- Ac2LaN2 [Pmmm, No. 47]: ML-PBEsol + spin-orbit coupling intrinsic resistivity at 300 K 58 micro-ohm cm
- R-3m Cs2O(0001) on F-43m CdS(111)A: ML-r2SCAN+rVV10 with HSE06 band edges valence-band edge of Cs2O above that of CdS 1.97 eV
- a-B-Ca-O (cation ratio B:Ca = 71:29): ML-r2SCAN+rVV10 (remark: a learned potential made the glass) Young's modulus of elasticity 59 GPa
- YScNi2Ag2 [P-3m1, No. 164]: ML-r²SCAN estimated band gap 0.00 eV
- Cu2Ge3S8 [C2/m, No. 12]: ML-HSE06 enthalpy of formation -0.28 eV/atom
- Rb2YbYHf4O12 [C2/m, No. 12]: ML-r²SCAN estimated band gap 0.97 eV
- Ca21TeSe2Cl36 [R-3]: ML-HSE06 estimated band gap 4.81 eV
- a-Si-Ge-Al-O (cation ratio Si:Ge:Al = 61:22:17): ML-r²SCAN (remark: a learned potential made the glass) static dielectric constant ε0 4.60